At the ML-r2SCAN with HSE06 band edges level, antisite lead on the osmium sublattice (Pb_Os) in F6OsPb [P-1] (remark: further charges may be stable) shows an ε(+/0) − E_v of 0.70 eV.
At the ML-r2SCAN level, a neutral vacancy on the oxygen sublattice (v_O) in trisodium vanadate (Na3VO4) [I-42m] (O-rich limit) shows a formation energy of 5.47 eV.
At the ML-r2SCAN level, AgLaSr [I4mm] shows an estimated E_g of 0.00 eV.
At the ML-r2SCAN on a learned potential's paths level, Si_i diffusion in silicon (Si) [Fd-3m] (path: the easiest) shows an E_m of 0.40 eV.
According to ML-r2SCAN+U, C4Mn3O10 [I4/mmm] has an average electron effective mass of 3.5 mₑ.
At the ML-r2SCAN+rVV10 level, AgSrP [Pnma] (at 300 K) shows an isotope-pure lattice thermal conductivity (LTC) of 1.57 W m-1 K-1.
According to ML-PBEsol, a (0001) slab of C2InPZr4 [P-6m2] has a work function Φ of 4.68 eV.
According to ML-r2SCAN+rVV10 with HSE06 band edges, Ag(111) [Fm-3m] deposited on Sb2S3(100) [Pnma] (remark: this method failed a lab check) has a Schottky barrier height for electrons of 0.34 eV.
According to ML-HSE06, Ca12GeHgNa2S9Te7 [I-42m] has an estimated E_g of 1.55 eV.
At the ML-r2SCAN level, (Y,Po)O_x-inserted amorphous SiO2/HfO2 (inserted cations: 75% Y, 25% Po) (remark: a learned potential made the glass; this method failed a lab check; the HfO2 is largely crystalline) shows a change in threshold voltage of -0.684 V.
At the ML-r2SCAN level, amorphous In36Te11Se53 (remark: a learned potential made the glass) shows a DC dielectric constant of 18.9.
At the ML-r2SCAN+rVV10 level, AgGa8Sn3Zr5 [P-4] shows a bulk modulus B_0 of 108 GPa.
At the ML-r2SCAN level, F8NpRbTl2 [I-4m2] shows a bulk modulus B_0 of 33.6 GPa.
According to ML-r2SCAN+rVV10, PtGe(001) [Pnma]/Bi2Ti4O11(100) [C2/c] (remark: this method failed a lab check) has a work of separation per unit area of 0.70 J m-2.
According to ML-r2SCAN, In in Ta at 650 K has a Gibbs free energy of grain boundary segregation of -0.35 eV.
At the ML-r2SCAN+rVV10 with HSE06 band edges level, antisite bismuth on the magnesium sublattice (Bi_Mg) in BiMgS4Si [P4/nnc] (growth conditions most conducive to defect formation) (remark: further charges may be stable) shows a defect formation enthalpy with the Fermi energy at midgap of 0.55 eV.